Estimated by a model fitted to DFT

Within surrogate r2SCAN, S hopping via vacancies in ZrSiO4 [I41/amd] (zircon-type, on O's site, paired with a vacancy of O, charge +2) is found to have a long-range migration barrier of 2.32 eV. Interstitial N beside a Pt atom occupying a Si site in silicon was studied in ML-estimated HSE06, where its complex binding energy for total charge 0 equals 1.47 eV. Within ML-estimated HSE06, a single Te atom replacing N with an extra Fe atom between lattice sites as its nearest neighbour in β-Si3N4 [P63/m] is found to have a binding energy with the Fermi level at the conduction band's bottom of 0.39 eV. Within surrogate HSE06, Li on the B sublattice immediately neighbouring As on the B sublattice in zinc-blende BAs (remark: shallow levels aren't counted) is found to have a depth of the +1/0 level below the CBM of 1.6 eV. Within estimated HSE06, substitutional Y on the Ga site directly beside La occupying one In site in crystalline InGaZnO4, with Ga and Zn ordered in rows is found to have an energy lowering upon pairing, La_In(+1) + Y_Ga(0) → La_In–Y_Ga(+1) of 0.1 eV. Within ML-estimated HSE06, migration of interstitial tantalum in Si2N2O [Cmc21] (orthorhombic, charge +3) is found to have a migration energy of 1.29 eV. Be substituting for In adjacent to a single Nb atom replacing In in zinc-blende InP was studied in estimated HSE06, where its reaction energy gain for Be_In(-1) + Nb_In(+2) → Be_In–Nb_In(+1) equals 0.54 eV. A complex of Fe at a Zn site and a missing S atom in sphalerite (ZnS) was studied in surrogate HSE06 (remark: shallow levels aren't counted), where its -1/-2 level, VBM-referenced equals 3.11 eV.